Values estimated by a neural network for real and hypothetical materials (not first-principles results):

When CaSiF6 (calcium fluorosilicate) (R-3m) is calculated with ML-r2SCAN + SOC, the conduction spin splitting is 0 meV.